These calculated values have been blurred a little, so none is exact

4H-SiC in P6<sub>3</sub>mc, No. 186, F<sub>i</sub>–B<sub>C</sub> pair | approximate HSE06 hybrid DFT | (2+/1+) charge transition level below the CBM 3.38 eV
anatase TiO<sub>2</sub> in I4<sub>1</sub>/amd, No. 141, H<sub>i</sub>–N<sub>O</sub> pair | approximate HSE06 hybrid DFT (remark: N_O–H_i(+6) may not be converged) | (6+/0) charge transition level below the CBM 1.6 eV
zinc-blende ZnTe, v<sub>Te</sub>–P<sub>Te</sub> pair | approximate HSE06 hybrid DFT (remark: the host may rearrange around P_Te–v_Te(-1); P_Te–v_Te can rearrange into a lower defect) | (1+/1-) charge transition level below the CBM 0.78 eV
diamond (C), Sn<sub>C</sub>–S<sub>C</sub> pair | approximate HSE06 hybrid DFT (remark: S_C–Sn_C(0) has rearranged away from the named sites; the host may rearrange around S_C–Sn_C(0); S_C–Sn_C(0) may not be converged; S_C–Sn_C(-1) has rearranged away from the named sites; the host may rearrange around S_C–Sn_C(-1); S_C–Sn_C(-1) may not be converged) | (0/1-) charge transition level below the CBM 2.16 eV
HfO<sub>2</sub> in Pca2<sub>1</sub>, No. 29, v<sub>Hf</sub>–F<sub>O</sub> pair | approximate HSE06 hybrid DFT (remark: F_O–v_Hf can rearrange into a lower defect) | (1-/3-) charge transition level below the CBM 4.91 eV
wurtzite ZnO in P63mc, Al on Zn's site next to a vacancy of O | approximate HSE06 hybrid DFT | (3+/1+) charge transition level below the CBM 0.84 eV
2H-MoS2 in P63/mmc, Re on Mo's site next to interstitial H | approximate HSE06 hybrid DFT | (2+/0) charge transition level below the CBM 1.26 eV
cubic Y2O3 in Ia-3, Al on Y's site next to a vacancy of O | approximate HSE06 hybrid DFT | (1-/2-) charge transition level below the CBM 0.39 eV